Learned estimates of DFT results for known or invented materials (not first-principles results).

When Mn₄BaO₈ in Pm, No. 6 is calculated with ML-r2SCAN+U and HSE06, the maximum thickness-mode electromechanical coupling coefficient k_t² is 0.68 %. When V₄CdO₈ in Pm, No. 6 is calculated with ML-r2SCAN+U and HSE06, the maximum thickness-mode electromechanical coupling coefficient k_t² is 2.97 %.